HfTi<sub>2</sub>Bi (110) surface (space group I-4)
functional: ML-RPBE
adsorption energy of OH by RPBE: -2.13 eV

Sn (space group I41/amd), dilute Po solute
functional: ML-r2SCAN
heat of solution from its element: 0.17 eV

MgGaInO<sub>4</sub> (space group P4<sub>1</sub>22), gallium-on-indium antisite defect (Ga<sub>In</sub>)
functional: an ML model of the study of a defect (r²SCAN, against HSE06's band edges, with one trapped carrier's self-interaction removed)
remark: further charges may be stable
defect's formation energy in mid-gap, under the growth that favours it: -0.06 eV

LuTi on top of a-HfO<sub>2</sub>
functional: ML-r2SCAN
remark: a learned potential made the glass
unrelaxed work of separation: 4.09 J/m²

Pt (space group Fm-3m), dilute Mn solute
functional: ML-r2SCAN
heat of solution from its element: -2.15 eV

BaAgC (space group Cmcm)
functional: ML-r2SCAN
plasma energy in r2SCAN: 3.59 eV

Tl2ZnSiS4 (space group Aem2)
functional: ML-r²SCAN+rVV10
remark: without LO-TO splitting
highest zone-center phonon: 530 cm⁻¹

non-crystalline Ta-Si-Y-O-N (cation ratio Ta:Si:Y = 54:28:18, N/(N+O) = 0.2)
functional: ML-HSE06
remark: a learned potential made the glass
predicted gap with tail states: 3.80 eV